Approximate values from a learned model for possibly hypothetical materials (not simulated directly):

When Cs<sub>2</sub>(O<sub>2</sub>)Br [C2/m, no. 12] is calculated with ML-r2SCAN, quasi-harmonic to first order, the r2SCAN-calculated average linear thermal expansivity at T = 300 K is 31 ×10⁻⁶ K⁻¹. We ran ML-r2SCAN, quasi-harmonic to first order on Ba<sub>2</sub>MgIn<sub>6</sub> [P-3m1, no. 164] and found that its r2SCAN-calculated average linear thermal expansivity at T = 300 K is 21 ×10⁻⁶ K⁻¹. We ran ML-r2SCAN on Tl<sub>2</sub>SiSe<sub>3</sub> [P-1, no. 2] and found that its mean linear CTE at 300 K is 25 ×10⁻⁶ K⁻¹. When Sr3VBSb3As [Pm] is calculated with ML-r2SCAN, the mean linear CTE at 300 K is 13 ×10⁻⁶ K⁻¹. When LaRhSn [P-62m, no. 189] is calculated with ML-r2SCAN, quasi-harmonic to first order, the r2SCAN-calculated average linear thermal expansivity at T = 300 K is 13 ×10⁻⁶ K⁻¹. When TaRuB [Pbam, no. 55] is calculated with ML-r2SCAN, the mean linear CTE at 300 K is 6 ×10⁻⁶ K⁻¹. When SrBiO2I [I4mm] is calculated with ML-r2SCAN+rVV10, quasi-harmonic to first order, the r2SCAN-calculated average linear thermal expansivity at T = 300 K is 17 ×10⁻⁶ K⁻¹. We ran ML-r2SCAN, quasi-harmonic to first order on Y<sub>2</sub>Ta<sub>4</sub>Ti<sub>4</sub>MoPt<sub>2</sub>C<sub>8</sub> [I-4m2, no. 119] and found that its r2SCAN-calculated average linear thermal expansivity at T = 300 K is 6 ×10⁻⁶ K⁻¹. We ran ML-r2SCAN, quasi-harmonic to first order on CrTiO<sub>2</sub>N [Cc, no. 9] and found that its r2SCAN-calculated average linear thermal expansivity at T = 300 K is 5 ×10⁻⁶ K⁻¹. When ZrB2 [P6/mmm] is calculated with ML-r2SCAN, quasi-harmonic to first order, the r2SCAN-calculated average linear thermal expansivity at T = 300 K is 5 ×10⁻⁶ K⁻¹. We ran ML-r2SCAN, quasi-harmonic to first order on RbFeN<sub>2</sub> [Ama2, no. 40] and found that its r2SCAN-calculated average linear thermal expansivity at T = 300 K is 14 ×10⁻⁶ K⁻¹. We ran ML-r2SCAN, quasi-harmonic to first order on CuPd2Be15 [P-6m2] and found that its r2SCAN-calculated average linear thermal expansivity at T = 300 K is 11 ×10⁻⁶ K⁻¹. We ran ML-r2SCAN on BaSrPdAu [Amm2, no. 38] and found that its mean linear CTE at 300 K is 17 ×10⁻⁶ K⁻¹. When Fe<sub>3</sub>In<sub>2</sub>Si<sub>4</sub> [Cmcm, no. 63] is calculated with ML-r2SCAN, quasi-harmonic to first order, the r2SCAN-calculated average linear thermal expansivity at T = 300 K is 12 ×10⁻⁶ K⁻¹. When LaTl<sub>2</sub>Pd<sub>5</sub>Au<sub>7</sub> [P1, no. 1] is calculated with ML-r2SCAN, quasi-harmonic to first order, the r2SCAN-calculated average linear thermal expansivity at T = 300 K is 17 ×10⁻⁶ K⁻¹. When BaCa<sub>2</sub>RuO<sub>5</sub> [Immm, no. 71] is calculated with ML-r2SCAN, quasi-harmonic to first order, the r2SCAN-calculated average linear thermal expansivity at T = 300 K is 11 ×10⁻⁶ K⁻¹. When LuAgO<sub>2</sub> [R-3m, no. 166] is calculated with ML-r2SCAN, quasi-harmonic to first order, the r2SCAN-calculated average linear thermal expansivity at T = 300 K is 3 ×10⁻⁶ K⁻¹. We ran ML-r2SCAN on MgMoP₂ [P6₃/mmc, hexagonal] and found that its mean linear CTE at 300 K is 8 ×10⁻⁶ K⁻¹. When ScZr<sub>4</sub>Te<sub>8</sub> [C2/m, no. 12] is calculated with ML-r2SCAN, quasi-harmonic to first order, the r2SCAN-calculated average linear thermal expansivity at T = 300 K is 13 ×10⁻⁶ K⁻¹. When InAl<sub>3</sub>Sb<sub>4</sub> [P-43m, no. 215] is calculated with ML-r2SCAN, the mean linear CTE at 300 K is 5 ×10⁻⁶ K⁻¹. When Rb<sub>2</sub>CaCuN<sub>4</sub> [R-3m, no. 166] is calculated with ML-r2SCAN, quasi-harmonic to first order, the r2SCAN-calculated average linear thermal expansivity at T = 300 K is 21 ×10⁻⁶ K⁻¹. We ran ML-r2SCAN on RuSn<sub>2</sub> [I4/mcm, no. 140] and found that its mean linear CTE at 300 K is 13 ×10⁻⁶ K⁻¹. We ran ML-r2SCAN on Ca<sub>5</sub>I<sub>2</sub>N<sub>2</sub>O<sub>2</sub> [Cmce, no. 64] and found that its mean linear CTE at 300 K is 15 ×10⁻⁶ K⁻¹. When Cu<sub>2</sub>SbAsTe<sub>2</sub> [Pmn2<sub>1</sub>, no. 31] is calculated with ML-r2SCAN, quasi-harmonic to first order, the r2SCAN-calculated average linear thermal expansivity at T = 300 K is 11 ×10⁻⁶ K⁻¹.